Estimates for ideal, clean interfaces

| Formula | Functional | Remark | Work of separation [J/m²] |
|---|---|---|---|
| cubic Ni3Ge(100) with an orthorhombic NiSi(001) overlayer | surrogate r2SCAN+rVV10 | - | 4.75 |
| P4/nmm LaCuOS(101) on R-3m RbLuSe2(10-14) | surrogate r2SCAN+rVV10 | - | 1.08 |
| trigonal GeO2(10-10) with an orthorhombic Hf3AlN(001) overlayer | surrogate r2SCAN+rVV10 | this method failed a lab check: work of separation | 3.85 |
| orthorhombic ScGe2(010) with an orthorhombic BaPd(111) overlayer | surrogate r2SCAN+rVV10 | - | 1.99 |
| trigonal La2O2S(01-11) with a cubic Ca(100) overlayer | surrogate r2SCAN+rVV10 | this method failed a lab check: work of separation | 1.05 |
| cubic RbI(100) with a tetragonal Ta5Si3(211) overlayer | surrogate r2SCAN+rVV10 | this method failed a lab check: work of separation | 0.5 |
| cubic Laves phase LuIr2(100) with a bct In(110) overlayer | surrogate r2SCAN+rVV10 | - | 2.73 |
| tetragonal Ag2BaGeS4(100) with a cubic ScPd3(100) overlayer | surrogate r2SCAN+rVV10 | this method failed a lab check: work of separation | 1.75 |
| orthorhombic CaH2(100) with an orthorhombic Mo2C(111) overlayer | surrogate r2SCAN+rVV10 | this method failed a lab check: work of separation | 2.19 |
| Fm-3m Pt(100) on P63mc PbI2(0001) [4H polytype] | surrogate r2SCAN+rVV10 | this method failed a lab check: work of separation | 0.91 |
| tetragonal Pt2Si(112) with a cubic Ta3Al2C(110) overlayer | surrogate r2SCAN+rVV10 | - | 4.09 |
| hexagonal NbN(10-11) with a trigonal Sc2C(0001) overlayer | surrogate r2SCAN+rVV10 | - | 2.81 |
| cubic GaSb(111)B with a rhombohedral KNdS2(0001) overlayer | surrogate r2SCAN+rVV10 | - | 0.53 |
| orthorhombic BaMgF4(010) with a rhombohedral LiPb(01-12) overlayer | surrogate r2SCAN+rVV10 | this method failed a lab check: work of separation | 0.46 |
| monoclinic NdNbO4(010) with a hexagonal HfB2(11-20) overlayer | surrogate r2SCAN+rVV10 | this method failed a lab check: work of separation | 1.83 |
| trigonal Ti6O(10-10) with a monoclinic Ta2Se3(10-1) overlayer | surrogate r2SCAN+rVV10 | - | 2.1 |
| rhombohedral RbLaO2(10-14) with a cubic CdTe(110) overlayer | surrogate r2SCAN+rVV10 | - | 0.48 |
| tetragonal TiGa3(001) with an orthorhombic Ir3Si4(100) overlayer | surrogate r2SCAN+rVV10 | - | 3.14 |
| cubic GaSb(110) with a tetragonal InGaSb2(112) [zincblende (110)] overlayer | surrogate r2SCAN+rVV10 | - | 1.28 |
| hexagonal Ta2GaC(0001) with a tetragonal Sn(110) overlayer | surrogate r2SCAN+rVV10 | - | 3.23 |
| trigonal SrMg2N2(10-11) with a rhombohedral Ni3S2(10-11) overlayer | surrogate r2SCAN+rVV10 | this method failed a lab check: work of separation | 0.99 |
| body-centered cubic Li(100) with a CsCl-type HoMg(100) overlayer | surrogate r2SCAN+rVV10 | - | 1.32 |
| P63/mmc Pt2B(0001) on P4/mmm FePt(001) | surrogate r2SCAN+rVV10 | - | 3.9 |
| α-Al(100) with a hexagonal NdGa2(10-12) overlayer | surrogate r2SCAN+rVV10 | - | 1.99 |